Surrogate-model predictions

According to ML-estimated HSE06, W on Hf's site next to interstitial Cu in monoclinic HfO2 (P21/c) (remark: shallow levels aren't counted) has a triple donor level (+3/+2) above E_v of 2.59 eV. At the ML-estimated r2SCAN level, C interstitial migration in Ga₂O₃ (C2/m, no. 12) (β-phase, charge state +2) shows a migration barrier of 1.14 eV. At the surrogate r2SCAN level, Pt interstitial migration in LiO₃Ta (R3c, no. 161) (rhombohedral, charge state 0) shows a migration barrier of 1.12 eV. According to surrogate HSE06, a Zn(Si)-Oᵢ pair in beta-N₄Si₃ has a binding energy E_b (energy released on pairing) for Zn(Si)⁻² + Oᵢ⁰ → (Zn(Si)-Oᵢ)⁻² of 0.36 eV. According to surrogate HSE06, Li on Sc's site next to interstitial Fe in cubic Sc2O3 (Ia-3) has a binding energy E_b (energy released on pairing) for Li(Sc)⁻² + Feᵢ⁺² → (Li(Sc)-Feᵢ)⁰ of 2.12 eV. According to ML-estimated HSE06, Pd interstitial migration in BeO (P6₃mc, no. 186) (wurtzite, charge state 0) has a migration barrier of 0.64 eV. At the ML-predicted HSE06 level, a Ta(Zn)-Fᵢ pair in wurtzite OZn shows a binding energy E_b (energy released on pairing) for Fermi energy at the conduction band edge of 0.9 eV. At the surrogate HSE06 level, Co on Si's site next to Sn on Ge's site in zinc-blende SiGe (F-43m) (an ordered alloy) shows a binding energy E_b (energy released on pairing) for neutral pair from neutral constituents of 0.18 eV. According to ML-estimated HSE06, a Sn(Zr)-Sr(Zr) pair in monoclinic O₂Zr (P2₁/c, no. 14) (remark: shallow levels aren't counted) has a transition level (0/−2) below E_c of 3.79 eV. At the surrogate r2SCAN level, H interstitial migration in AsB (F4̄3m, no. 216) (zinc-blende, charge state +1) shows a migration barrier of 0.61 eV. At the ML-estimated HSE06 level, a Sr(B)-Sr(B) pair in hexagonal BN (remark: shallow levels aren't counted) shows a double donor level (+2/+1) above E_v of 0.95 eV. At the surrogate HSE06 level, a Mg(Zn)-Oᵢ pair in GaInO₄Zn (P2/m, no. 10) (an ordered alloy) shows a binding energy E_b (energy released on pairing) for Fermi energy at mid-gap of 0.16 eV. According to ML-HSE06, a Na(Al)-Ta(Al) pair in wurtzite AlN has a binding energy E_b (energy released on pairing) for Na(Al)⁻¹ + Ta(Al)⁺² → (Na(Al)-Ta(Al))⁺¹ of 1.44 eV. According to ML-predicted HSE06, a Cl(Se)-W(Zn) pair in cubic SeZn has a binding energy E_b (energy released on pairing) for Fermi energy at the valence band edge of -0.76 eV. At the ML-HSE06 level, a V(C)-Cuᵢ pair in cubic diamond (C) (remark: shallow levels aren't counted) shows a donor level (+1/0) above E_v of 0.71 eV. At the ML-HSE06 level, Be on Al's site next to interstitial N in zinc-blende AlAs (F-43m) shows a binding energy E_b (energy released on pairing) for Be(Al)⁻¹ + Nᵢ⁰ → (Be(Al)-Nᵢ)⁻¹ of 0.38 eV. At the ML-HSE06 level, Pd on Si's site next to interstitial O in diamond cubic Si (Fd-3m) (remark: shallow levels aren't counted) shows a donor level (+1/0) above E_v of 0.14 eV. According to ML-HSE06, a Hf(Ga)-Si(Ga) pair in zincblende AsGa (F4̄3m, no. 216) has a binding energy E_b (energy released on pairing) for Hf(Ga)⁺¹ + Si(Ga)⁺¹ → (Hf(Ga)-Si(Ga))⁺² of -0.27 eV. According to ML-HSE06, a vacancy of O next to interstitial Cu in rutile SnO2 (P42/mnm) (remark: shallow levels aren't counted) has a transition level (+4/+3) above E_v of 0.68 eV. According to ML-HSE06, a Be(Zr)-Sc(Zr) pair in ordered Hf₀.₅Zr₀.₅O₂ (Pc, no. 7) (an ordered alloy) has a binding energy E_b (energy released on pairing) for Be(Zr)⁺¹ + Sc(Zr)⁻¹ → (Be(Zr)-Sc(Zr))⁰ of 0.96 eV. According to surrogate r2SCAN, Mn migration by the interstitial mechanism in GeO2 (P3121) (α-quartz, charge +4) has a migration barrier of 0.8 eV. According to surrogate r2SCAN, V(Cd)-mediated Re(Cd) diffusion in CdTe (F4̄3m, no. 216) (zinc-blende, charge state -2) has a migration barrier of 1.57 eV. At the ML-HSE06 level, a F(O)-P(O) pair in alpha-quartz O₂Si (P3₂21, no. 154) shows a binding energy E_b (energy released on pairing) for F(O)⁻¹ + P(O)⁻¹ → (F(O)-P(O))⁻² of 0 eV. At the surrogate HSE06 level, a V(Al)-V(Al) pair in alpha-Al₂O₃ shows a binding energy E_b (energy released on pairing) for V(Al)⁺¹ + V(Al)⁺² → (V(Al)-V(Al))⁺³ of 0.38 eV.